ML-r2SCAN predicts that amorphous (GeO2)0.543(Y2O3)0.156(SrO)0.301 (remark: a learned potential made the glass) has an energy of formation of -2.8 eV per atom.
ML-r2SCAN gives amorphous Al74Sc16Te10 oxide (remark: a learned potential made the glass) an energy of formation of -3.0 eV per atom.
ML-r2SCAN gives amorphous (La2O3)0.326(SiO2)0.551(Al2O3)0.123 (remark: a learned potential made the glass) an energy of formation of -3.4 eV per atom.
ML-r2SCAN predicts that amorphous Si0.68Ta0.32O1.242N0.612 (remark: a learned potential made the glass) has an energy of formation of -2.2 eV per atom.
ML-r²SCAN+D3 gives amorphous Si13Ge7Te80 (remark: a learned potential made the glass) an energy of formation of 0.1 eV per atom.
ML-r2SCAN gives amorphous (SiO2)0.913(La2O3)0.049(Ta2O5)0.038 (remark: a learned potential made the glass) an energy of formation of -3.0 eV per atom.
ML-r2SCAN predicts that amorphous Si0.5Al0.46La0.04O0.875N0.583 (remark: a learned potential made the glass) has an energy of formation of -2.2 eV per atom.
ML-r²SCAN+D3 gives amorphous Ga9Ge16Te75 (at.%) (remark: a learned potential made the glass) an energy of formation of 0.0 eV per atom.
ML-r2SCAN predicts that amorphous Si69Al31 oxynitride with 39% N (remark: a learned potential made the glass) has an energy of formation of -2.2 eV per atom.
ML-r2SCAN predicts that amorphous (SiO2)0.75(La2O3)0.169(Sc2O3)0.081 (remark: a learned potential made the glass) has an energy of formation of -3.3 eV per atom.
ML-r2SCAN predicts that amorphous Ti71S29 oxynitride with 22% N (remark: a learned potential made the glass) has an energy of formation of -2.2 eV per atom.
ML-r²SCAN+D3 gives amorphous Ge14Si9Sb7Te70 (at.%) (remark: a learned potential made the glass) an energy of formation of 0.1 eV per atom.
ML-r²SCAN+D3 predicts that amorphous Ge26Si21Te53 (at.%) (remark: a learned potential made the glass) has an energy of formation of 0.1 eV per atom.
ML-r²SCAN+D3 predicts that amorphous Sb35Te65 (at.%) (remark: a learned potential made the glass) has an energy of formation of 0.0 eV per atom.
ML-r²SCAN+D3 gives amorphous As34Sb19Te26Se21 (at.%) (remark: a learned potential made the glass) an energy of formation of 0.0 eV per atom.
ML-r2SCAN gives amorphous Si0.98Sc0.02O1.144N0.564 (remark: a learned potential made the glass) an energy of formation of -2.2 eV per atom.
ML-r2SCAN predicts that amorphous Si0.72Y0.2Sc0.08O1.471N0.26 (remark: a learned potential made the glass) has an energy of formation of -2.8 eV per atom.
ML-r²SCAN+D3 gives amorphous Si9Se91 (at.%) (remark: a learned potential made the glass) an energy of formation of 0.0 eV per atom.
ML-r2SCAN predicts that amorphous Sr0.5Si0.36Y0.14O1.04N0.26 (remark: a learned potential made the glass) has an energy of formation of -2.8 eV per atom.
ML-r²SCAN+D3 predicts that amorphous Sb21Te55Se24 (at.%) (remark: a learned potential made the glass) has an energy of formation of 0.0 eV per atom.
ML-r2SCAN gives amorphous Si53Mg47 oxynitride with 33% N (remark: a learned potential made the glass) an energy of formation of -2.3 eV per atom.
ML-r2SCAN gives amorphous Al56Mg34Si5Ti5 oxide (remark: a learned potential made the glass) an energy of formation of -3.0 eV per atom.
ML-r2SCAN predicts that amorphous (Ga2O3)0.3(Al2O3)0.3(Y2O3)0.22(La2O3)0.18 (remark: a learned potential made the glass) has an energy of formation of -3.1 eV per atom.
ML-r2SCAN predicts that amorphous Al0.6Si0.4O1.279N0.281 (remark: a learned potential made the glass) has an energy of formation of -2.6 eV per atom.